Estimates, from a fitted model

Each compound, then its ML-estimated bulk modulus [GPa]
Ta4Co2O (Fd-3m): 275
Lu4NbSi5: 116
Li4P4BrNO6: 37.9
CrPPt: 165
Pb3.6Ge5.4Cl2O8F16: 44.1
TlCs2Sb3S6: 17.8
V2Nb: 185
Pt0.83Ir0.17S2: 58